Task: estimate the ML-DFT (r2SCAN) result for Mn13Si2 (No. 2).
Answer: plasma frequency 1.90 eV

Q: What does ML-DFT (r2SCAN) give for the Sr2Si3O8(001) surface (No. 14)?
A: The valence band maximum below the vacuum level is 5.49 eV.